Estimated by a model fitted to DFT

Compound  Theory  Remark  Work of separation [J/m²]
Ni5Ge3(110) on ZnO(10-10)  ML-estimated r2SCAN+rVV10  this method failed a lab check: work of separation  2
Cu6Sn5(100) on ZnSe(110)  ML-estimated r2SCAN+rVV10  this method failed a lab check: work of separation  0.7
P42/mnm RuO2(110) on I-42d CuInTe2(001)  ML-estimated r2SCAN+rVV10  this method failed a lab check: work of separation  1.1
Ir2Si(001) on Ru(10-11)  ML-estimated r2SCAN+rVV10  -  4.6
HoMg(100) on Gd2BiO2(101)  ML-estimated r2SCAN+rVV10  -  2.5
Co2Si(101) on InGaN2(010) [wurtzite (10-10)]  ML-estimated r2SCAN+rVV10  this method failed a lab check: work of separation  2.7
YNi2(111) on HfSe2(0001)  ML-estimated r2SCAN+rVV10  this method failed a lab check: work of separation  1.7
NbRh3(110) on Zr3Te(100)  ML-estimated r2SCAN+rVV10  -  4.3
Al(111) on Na2Te(111)  ML-estimated r2SCAN+rVV10  this method failed a lab check: work of separation  0.3
interface between Cu(111) and KBr(001)  ML-estimated r2SCAN+rVV10  this method failed a lab check: a work of adhesion's change between two substrates  0.4
Pm-3m ThRh3(111) on Pm-3m PrB6(111)  ML-estimated r2SCAN+rVV10  -  3.9
LaSn3(110) on AgI(110)  ML-estimated r2SCAN+rVV10  this method failed a lab check: work of separation  1